Machine-learning estimates, not calculations

| Crystal | Method | Remark | Work of separation [J/m²] |
|---|---|---|---|
| interface between RuAl (110) and YSi (111) | estimated r²SCAN+rVV10 | this method has passed no lab check, and failed one on pairs that react | 3.08 |
| orthorhombic YSi (001)/hexagonal Hf5Al3N (10-10) | estimated r²SCAN+rVV10 | - | 2.17 |
| rhombohedral NaLuS2 (0001)/tetragonal LaCuOS (001) | estimated r²SCAN+rVV10 | - | 1.08 |
| P4/nmm BaHCl(001) on Fm-3m K2PtCl6(100) | estimated r²SCAN+rVV10 | - | 0.18 |